{"formula": "TaC on top of Ga2AsP (001)", "xc": "ML-r2SCAN", "interfacial energy per unit area (γ_int) [J/m²]": 1.13}
{"formula": "ordered Cs0.5Rb0.5BiO2", "sg": "C2", "xc": "ML-r2SCAN", "static dielectric constant ε0": 10.3}
{"formula": "non-crystalline WTeSe (atomic ratio W:Te:Se = 41:43:16)", "xc": "ML-r²SCAN with HSE06's shift", "remark": "a learned potential made the glass; this method failed a lab check", "predicted optical gap E_opt from Tauc extrapolation [eV]": 1.54}
{"formula": "In0.125Ga0.875As/Zn0.4375Cd0.4375Mg0.125Se on InP(001)", "xc": "ML-HSE06 with spin–orbit coupling", "remark": "this method failed a lab check", "barrier height for electrons going from the first layer to the second layer [eV]": 0.21}